ML estimates for known or invented materials

barium calcium yttrium selenide (Ba2CaYSe4) (space group P2/m) by ML-r2SCAN+rVV10 => mean sound velocity vm 2.80 km s⁻¹
HfOC (space group P3m1) by ML-r2SCAN+rVV10 => mean sound velocity vm 3.30 km s⁻¹
La3Bi2As5S20 (space group Fmmm) by ML-r2SCAN+rVV10 => mean sound velocity vm 2.08 km s⁻¹
intermetallic Ir2HfGa (space group Cmcm) by ML-r²SCAN => mean sound velocity vm 2.60 km s⁻¹
Ti8Si4O3N (space group R-3m) by ML-r²SCAN => mean sound velocity vm 5.15 km s⁻¹
Zr4PSe5 (space group C2/m) by ML-r2SCAN+rVV10 => mean sound velocity vm 3.06 km s⁻¹
magnesium vanadium nitride (Mg2VN3) (space group Cmc2_1) by ML-r²SCAN => mean sound velocity vm 4.80 km s⁻¹
calcium magnesium fluoride (Ca2MgF6) (space group I4/mmm) by ML-r²SCAN => mean sound velocity vm 3.78 km s⁻¹
intermetallic Y3Co8Sn4 (space group R32) by ML-r²SCAN => mean sound velocity vm 2.50 km s⁻¹
rhodium silver germanide (Rh4Ag5Ge) (space group P4/m) by ML-r²SCAN => mean sound velocity vm 2.24 km s⁻¹
vanadium ruthenium silicide (V2RuSi6) (space group Fmmm) by ML-r²SCAN => mean sound velocity vm 6.03 km s⁻¹
Sc3V3Ge2C (space group P-6m2) by ML-r²SCAN => mean sound velocity vm 4.41 km s⁻¹
intermetallic YCaPt2Ga4 (space group Amm2) by ML-r²SCAN => mean sound velocity vm 2.52 km s⁻¹
copper telluride (Cu2Te3) (space group P2_1/m) by ML-r²SCAN => mean sound velocity vm 1.61 km s⁻¹
La4Fe6Si2C5 (space group I222) by ML-r²SCAN => mean sound velocity vm 3.29 km s⁻¹
LaYCdGa (space group P4mm) by ML-r²SCAN => mean sound velocity vm 2.32 km s⁻¹